Surrogate-model predictions

rhombohedral perovskite LaAlO3, F substituting for O with the Cl_i defect as its nearest neighbour; ML-estimated HSE06; reaction energy gain for F_O(+1) + Cl_i(+2) → F_O–Cl_i(+3) -0.04 eV
diamond cubic Si (Fd-3m), Au on the Si site paired with a Zn_Si substitution; estimated HSE06; defect-pair binding energy for Au_Si(+1) + Zn_Si(0) → Au_Si–Zn_Si(+1) 1.63 eV
β-SiC, B on Si's site next to Bi on C's site; ML-HSE06; charge-conserving binding energy for B_Si(0) + Bi_C(+2) → B_Si–Bi_C(+2) 2.45 eV
C-type Y2O3, single Ga atom replacing Y in the first coordination shell of La at a site normally held by Y; ML-HSE06; pair binding energy for a Fermi level at the conduction band's bottom 0.12 eV
bulk 2H-WSe2, V_Se defect as a nearest neighbour of substitutional F on the Se site; surrogate HSE06; pair binding energy (F_Se(0) + v_Se(0) → F_Se–v_Se(0)) 0.5 eV
rock-salt MgO, complex of Cu substituting for Mg and a single F interstitial at nearest-neighbour separation; ML-estimated HSE06; binding energy with pair and constituents neutral 0.91 eV
monoclinic HfO2 (P21/c), complex of the O interstitial and one Si atom in place of a host O atom at nearest-neighbour separation; surrogate HSE06; binding energy of the complex formed via Si_O(+4) + O_i(-2) → Si_O–O_i(+2) 4.78 eV
zinc-blende InP, Zr at a site normally held by In immediately neighbouring substitutional As on the In site; surrogate HSE06; Fermi-level-dependent binding energy at the valence band's top -0.51 eV
alpha-Al2O3 (R-3c), C on O's site next to Fe on Al's site; estimated HSE06; binding energy in the neutral charge state 1.19 eV
zinc-blende ZnSe, W on the Zn sublattice with Be substituting for Zn as its nearest neighbour; surrogate HSE06; binding energy (positive if they attract) (Be_Zn(0) + W_Zn(0) → Be_Zn–W_Zn(0)) 0.11 eV
InGaZnO4 (P2/m), Fe on the In site beside Ag on the Zn site, an ordered alloy; ML-HSE06; pair binding energy at total charge -1 0.07 eV
zinc-blende GaP, nearest-neighbour configuration of Cd at a site normally held by Ga and N at a site normally held by P; ML-estimated HSE06; binding energy, neutral complex from neutral partners 0.41 eV